Machine-learning estimates, not calculations

| Formula | Method | Remark | Work of separation [J/m²] |
|---|---|---|---|
| P21/m TaSe3(001) on Fm-3m Au(100) | estimated r2SCAN+rVV10 | - | 1.05 |
| Im-3m Ta(110)/P6/mmm NbB2(0001) interface | estimated r2SCAN+rVV10 | - | 6.5 |
| R-3m KNdTe2(10-11)/P63/mmc InSe(0001) interface | estimated r2SCAN+rVV10 | - | 0.19 |
| Pm-3m Ni3Ge(100)/P212121 ZnO2H2(001) interface | estimated r2SCAN+rVV10 | this method failed a lab check: work of separation | 1.69 |
| P213 ZrOS(100)/Fm-3m BaO(100) interface | estimated r2SCAN+rVV10 | - | 1.95 |
| I4/mmm MoSi2(001)/P-3m1 SrMg2N2(0001) interface | estimated r2SCAN+rVV10 | this method failed a lab check: work of separation | 1.99 |
| I4/mmm TiAl3(001)/Pca21 CoAsS(100) interface | estimated r2SCAN+rVV10 | this method failed a lab check: work of separation | 2.7 |
| I41md NbP(001)/Fm-3m Al(110) interface | estimated r2SCAN+rVV10 | - | 3.48 |
| Im-3m Mo(100)/P63/mmc Zr(10-10) interface | estimated r2SCAN+rVV10 | - | 4.85 |
| Fm-3m Co2MnGa(110)/I-42d CaGeN2(001) interface | estimated r2SCAN+rVV10 | this method failed a lab check: work of separation | 2.43 |
| Fm-3m CoSi2(110)/Fm-3m Pd(110) interface | estimated r2SCAN+rVV10 | - | 4.18 |
| P63/mmc Ti2AlN(0001)/P63mc CdSe(0001)A interface | estimated r2SCAN+rVV10 | this method failed a lab check: work of separation | 2.72 |
| Cu(001) on Pd-ended PdCoO2(0001) (delafossite structure) | estimated r2SCAN+rVV10 | this method has passed no lab check, and failed one on pairs that react | 4.42 |
| Cd(0001) on HfGeO4(001) (scheelite structure) | estimated r2SCAN+rVV10 | this method failed a lab check: a work of adhesion's change between two substrates | 0.5 |
| Fm-3m VN(100)/Pm-3m ScPd3(100) interface | estimated r2SCAN+rVV10 | - | 2.65 |
| Ti(0001)/Ti-terminated Ti2SC(0001) (211 MAX type) interface | estimated r2SCAN+rVV10 | this method has passed no lab check, and failed one on pairs that react | 4.22 |